Zr21Ti3Ga8Co4 in P4mm; ML-r²SCAN; formation enthalpy: -0.4 eV/atom
Nd2Zr5Sc8N7 in P42/nmc; ML-r²SCAN; plasma energy: 2.6 eV
InVMo2O8 in P-3m1; ML-r2SCAN+U; hole mass: 7 m0
cubic ordered Cd0.25Zn0.75Se in P-43m, indium substitutional on cadmium, optimal growth conditions for forming the defect; ML-r2SCAN with HSE06 band edges (remark: further charges may be stable); energy of defect formation with the Fermi level at the gap centre: -0.3 eV
monoclinic InLiSe2 in Pc, fluorine substitutional on selenium, optimal growth conditions for forming the defect; ML-r2SCAN+rVV10 with HSE06 band edges (remark: further charges may be stable); energy of defect formation with the Fermi level at the gap centre: 1.5 eV
rhombohedral Al2O3(0001) with a Na2Se(111) overlayer, coincidence cell 2; ML-r2SCAN+rVV10 with HSE06 band edges; valence band offset (Na2Se relative to Al2O3): 1.5 eV
trigonal InNi2S3 in P-3m1; ML-r²SCAN; electrical resistivity at 300 K: 66 micro-ohm cm
monoclinic Mo3Nb2W6 in C2/m; ML-r²SCAN; electrical resistivity at 300 K: 6 micro-ohm cm
orthorhombic GaInPtYb in Cmc21; ML-r²SCAN; bulk modulus B: 88 GPa
monoclinic As3FeSc3 in C2/m; ML-r²SCAN; bulk modulus B: 92 GPa
EuCaF4 in Cmcm; ML-r²SCAN; me*: 0.6 m0
Hf4RhAl in I422; ML-r²SCAN; bulk modulus B: 134 GPa
LaOs2 contact to InGaP2(110); ML-r2SCAN with HSE06 band edges (remark: this method failed a lab check); n-type barrier height: 0.7 eV
orthorhombic GaNO2Zn2 in Cmc21, hydrogen in an interstitial position; ML-HSE (remark: further charges may be stable); (0/+) defect level above the top of the valence band: 2.7 eV
amorphous Hf50Ni38Ge12 oxide; ML-r2SCAN with HSE06's shift (remark: a learned potential made the glass; this method failed a lab check); estimated optical gap E_opt from Tauc extrapolation: 4.8 eV
SrCaGe(100) with a Nb5Si3(100) overlayer, coincidence cell 3; ML-r2SCAN+rVV10 with HSE06 band edges (remark: this method failed a lab check); n-type barrier height: 0.2 eV
tin hafnium gallium oxide glass (Hf/(Sn+Hf+Ga) = 0.33, Ga/(Sn+Hf+Ga) = 0.32); ML-r²SCAN (remark: a learned potential made the glass); zero-frequency dielectric constant: 15
YNbMgAlON glass (23 at.% Y, 7.4 at.% Nb, 6.2 at.% Mg, 2.3 at.% Al, 58 at.% O and 3.1 at.% N); ML-r2SCAN with HSE06's shift (remark: a learned potential made the glass; this method failed a lab check); estimated optical gap E_opt from Tauc extrapolation: 4.2 eV
As-Se-Sb glass (38 at.% Se and 23 at.% Sb, balance As); ML-r2SCAN+rVV10 (remark: a learned potential made the glass); elastic modulus (E): 21 GPa
LaCuOSe(102) with a PtCoO2(0001) overlayer; ML-r2SCAN+rVV10 (remark: this method failed a lab check); ideal work of separation (W_sep): 2.7 J m-2
tetragonal Ru2Sb2Sr in I4/mmm; ML-r²SCAN; electrical resistivity at 300 K: 26 micro-ohm cm
orthorhombic Ca3RhSe in Pmma; ML-r²SCAN; plasma energy: 2.6 eV
cubic Co4InLaSn4Y in F-43m; ML-r²SCAN; estimated band-gap energy: 0.0 eV
MgRb2SnBr6 in P21/c; ML-r2SCAN+U+rVV10; estimated band-gap energy: 3.0 eV
rhombohedral Lu6O12U in R-3; ML-r²SCAN; rigidity modulus: 69 GPa
WO3(−101) (monoclinic tungsten trioxide structure) covered by Ba(110); ML-r2SCAN+rVV10 with HSE06 band edges; n-type barrier height: -0.1 eV
tetragonal C2Sm2W(310) surface in P42/mnm; ML-RPBE; *OH adsorption energy ΔE from RPBE: -2.3 eV
Zr6Co5Ru in Cmmm; ML-r²SCAN; plasma energy: 3.9 eV
SiScON glass (26.2 at.% Si, 12.3 at.% Sc, 42.4 at.% O and 19 at.% N); ML-HSE (remark: a learned potential made the glass); estimated gap with tail states: 4.3 eV
orthorhombic CO5Sc2 in Cmcm; ML-r²SCAN; hole mass: 2.0 m0
Ti2NiV3 in R-3m, (01-15) surface; ML-r2SCAN+rVV10; work function φ: 4.0 eV
monoclinic AgAs4In8Na3Se8 in P21, antisite arsenic on the selenium sublattice; ML-r2SCAN+rVV10 with HSE06 band edges (remark: further charges may be stable); (−/0) defect level above the top of the valence band: 0.4 eV